# Machine-learning estimates for materials that may not exist (not calculations)

When NiAg3 [R-3m] is calculated with ML-r2SCAN, the colour CIELAB (L*) is 85.8.